CaVMn₆ in Fm-3m; ML-DFT-r2SCAN; elastic anisotropy index Aᵁ: 0.76